A fitted model's guesses for possibly hypothetical materials.

Q: What does ML-r²SCAN give for In1 Pd3 Sr1 V1 (No. 187)?
A: The LSPR quality factor −ε′/ε″ (λ = 633 nm) is 0.2.

Q: What does ML-r²SCAN give for Sc2TiInN4 (P2/m)?
A: The LSPR quality factor −ε′/ε″ (λ = 633 nm) is 0.0.

Task: estimate the ML-r²SCAN result for Ag4 Sn2 Y3 (No. 12).
Answer: LSPR quality factor −ε′/ε″ (λ = 633 nm) 0.2

Task: estimate the ML-r²SCAN result for Ga7 In1 Pr5 Sb35 (No. 187).
Answer: LSPR quality factor −ε′/ε″ (λ = 633 nm) 0.1

Task: estimate the ML-r²SCAN result for In6SnBi (P4/mmm).
Answer: LSPR quality factor −ε′/ε″ (λ = 633 nm) 1.4

Task: estimate the ML-r²SCAN result for In5 La4 Sr1 (No. 123).
Answer: LSPR quality factor −ε′/ε″ (λ = 633 nm) 0.2

Task: estimate the ML-r2SCAN+rVV10 result for Cu1 Mn1 P2 Zn1 (No. 14).
Answer: LSPR quality factor −ε′/ε″ (λ = 633 nm) 0.0

Task: estimate the ML-r²SCAN result for Ag27 Ba3 Fe3 Ni1 Pt9 (No. 12).
Answer: LSPR quality factor −ε′/ε″ (λ = 633 nm) 0.4

Q: What does ML-r²SCAN give for La1 Si2 Y1 (No. 123)?
A: The LSPR quality factor −ε′/ε″ (λ = 633 nm) is 0.1.

Q: What does ML-r²SCAN give for BaRh4Zn (Pmma)?
A: The LSPR quality factor −ε′/ε″ (λ = 633 nm) is 0.3.

Task: estimate the ML-r²SCAN result for Pd1 Sb2 U1 (No. 129).
Answer: LSPR quality factor −ε′/ε″ (λ = 633 nm) 0.2

Q: What does ML-r²SCAN give for Bi1 Ca4 Pd12 Pt2 Sn1 (No. 148)?
A: The LSPR quality factor −ε′/ε″ (λ = 633 nm) is 0.2.

Q: What does ML-r²SCAN give for Au1 Ir3 Zn2 (No. 191)?
A: The LSPR quality factor −ε′/ε″ (λ = 633 nm) is 0.4.

Q: What does ML-r²SCAN give for Cu2 In1 Pd3 (No. 123)?
A: The LSPR quality factor −ε′/ε″ (λ = 633 nm) is 0.5.

Task: estimate the ML-r²SCAN result for Co1 Pt5 Zn4 (No. 123).
Answer: LSPR quality factor −ε′/ε″ (λ = 633 nm) 0.4

Task: estimate the ML-r²SCAN result for Ge1 Pt3 Y1 (No. 99).
Answer: LSPR quality factor −ε′/ε″ (λ = 633 nm) 0.2

Task: estimate the ML-r²SCAN result for Au1 Pd5 Y2 (No. 55).
Answer: LSPR quality factor −ε′/ε″ (λ = 633 nm) 0.0

Q: What does ML-r²SCAN give for ZnNiAg4F9 (Pmmm)?
A: The LSPR quality factor −ε′/ε″ (λ = 633 nm) is 0.0.

Q: What does ML-r²SCAN give for BaIr3Sn2 (P3m1)?
A: The LSPR quality factor −ε′/ε″ (λ = 633 nm) is 0.2.

Q: What does ML-r²SCAN give for C3 S4 Te1 Y8 (No. 31)?
A: The LSPR quality factor −ε′/ε″ (λ = 633 nm) is 0.0.

Q: What does ML-r²SCAN give for Hf5Al11Si3C2 (Pnn2)?
A: The LSPR quality factor −ε′/ε″ (λ = 633 nm) is 0.0.

Task: estimate the ML-r²SCAN result for Pd2Ni3Rh3 (P63/mcm).
Answer: LSPR quality factor −ε′/ε″ (λ = 633 nm) 0.6

Task: estimate the ML-r²SCAN result for Ni1 Pt8 Sr3 (No. 160).
Answer: LSPR quality factor −ε′/ε″ (λ = 633 nm) 0.4

Task: estimate the ML-r²SCAN result for Rh3 Ru1 Si4 Sr2 (No. 115).
Answer: LSPR quality factor −ε′/ε″ (λ = 633 nm) 0.0